Estimates for ideal, clean interfaces

ML-predicted r2SCAN+rVV10 gives Cr(110) on SiO2(001) (α-cristobalite structure) (remark: this method failed a lab check: a work of adhesion's change between two substrates) a W_sep of 2.47 J/m2.

ML-predicted r2SCAN+rVV10 predicts that Pm-3m HoRh(111) on Fm-3m ZrC(100) has a W_sep of 2.76 J/m2.

ML-predicted r2SCAN+rVV10 gives the MgAg(110)/HoMg(110) interface a W_sep of 1.93 J/m2.

ML-predicted r2SCAN+rVV10 predicts that Fm-3m Ag(110) on C2/m NbAs2(001) has a W_sep of 1.95 J/m2.